Surrogate-model predictions

[surrogate DFT-HSE06] 4H-silicon carbide, nitrogen replacing carbon next to tellurium replacing silicon: binding energy of the complex for neutral defects (> 0 is attractive) = 1.37 eV
[ML-DFT-HSE06] h-BN (P63/mmc), vacancy of B next to interstitial Cu: binding energy of the complex for neutral defects (> 0 is attractive) = 6.87 eV
[surrogate DFT-HSE06] hexagonal La2O3 (P-3m1), Si on La's site next to interstitial Cu: binding energy of the complex for Si_La⁺ + Cu_i³⁺ ⇌ (Si_La-Cu_i)⁴⁺ (> 0 is attractive) = 0.69 eV
[ML-predicted DFT-HSE06] HZO (Pc, No. 7), lutetium replacing zirconium next to magnesium replacing hafnium, ordered arrangement of the alloy atoms: binding energy of the complex for Lu_Zr⁻ + Mg_Hf⁰ ⇌ (Lu_Zr-Mg_Hf)⁻ (> 0 is attractive) = 0.67 eV
[ML-predicted DFT-HSE06] theta-Al2O3 (C2/m), Mg on Al's site next to Na on Al's site: binding energy of the complex for Mg_Al⁺ + Na_Al⁺ ⇌ (Mg_Al-Na_Al)²⁺ (> 0 is attractive) = 0.72 eV
[ML-DFT-HSE06] m-hafnium oxide, strontium replacing hafnium next to tellurium replacing oxygen: binding energy of the complex for Fermi level in the middle of the gap (> 0 is attractive) = 0.74 eV
[ML-estimated DFT-HSE06] rhombohedral perovskite lanthanum aluminate, manganese replacing lanthanum next to silicon replacing aluminum: binding energy of the complex for Fermi level at the conduction band minimum (> 0 is attractive) = 0.41 eV
[surrogate DFT-HSE06] β-Si3N4 (P63/m), Na on Si's site next to Ti on Si's site: binding energy of the complex for Na_Si⁻ + Ti_Si⁰ ⇌ (Na_Si-Ti_Si)⁻ (> 0 is attractive) = 0.64 eV